# Values estimated by a neural network (not simulated directly)

With ML-r²SCAN, we obtain for Zr6AlAg (P4/mmm) a shear modulus μ of 47.3 GPa.
With ML-r2SCAN+rVV10, we obtain for NiSe (nickel selenide) (P4/nmm) a shear modulus μ of 21.8 GPa.
With ML-r²SCAN, we obtain for Sm2Si12Tc3Mo6W4 (P3m1) a shear modulus μ of 118 GPa.
Calculations on Hf2Ni9As (P4/mmm) with ML-r²SCAN yield a shear modulus μ of 88 GPa.
With ML-r²SCAN, we obtain for Mg3(SO4)2(SeO4) (Cmcm) a shear modulus μ of 46.1 GPa.
Calculations on Y3Au2 (P4/mbm) with ML-r²SCAN yield a shear modulus μ of 15.8 GPa.
Calculations on Sr3PtZn3 (Imm2) with ML-r²SCAN yield a shear modulus μ of 14.6 GPa.
With ML-r²SCAN, we obtain for CrCo2Zn (P4/mmm) a shear modulus μ of 86 GPa.
Calculations on Na2MgSnS4 (I-4) with ML-r²SCAN yield a shear modulus μ of 9.1 GPa.
Calculations on EuYF5 (Immm) with ML-r²SCAN yield a shear modulus μ of 28.7 GPa.
With ML-r2SCAN+rVV10, we obtain for K2Ti4O9 (potassium tetratitanate) (P-3c1) a shear modulus μ of 41.1 GPa.
Calculations on MgAl3SiN5 (P2_1) with ML-r²SCAN yield a shear modulus μ of 124 GPa.
Calculations on GaGe3Ni4 (Pmm2) with ML-r²SCAN yield a shear modulus μ of 66 GPa.
With ML-r²SCAN, we obtain for CsRbRa2Hf2Ta2O12 (Amm2) a shear modulus μ of 63 GPa.
Calculations on GaAuS3 (P2_1/m) with ML-r2SCAN+rVV10 yield a shear modulus μ of 16.4 GPa.
Calculations on Tl3Cd6Au3Se4S8 (I4/m) with ML-r²SCAN yield a shear modulus μ of 13.8 GPa.